These calculated values have been blurred a little, so none is exact

GeO2 (space group P3121), vacancy-mediated nitrogen diffusion, α-quartz, on O's site, paired with a vacancy of O, charge -1; approximate r2SCAN (remark: At the highest saddle the closed shell isn't the lowest electronic state); migration barrier (in all three dimensions): 3.45 eV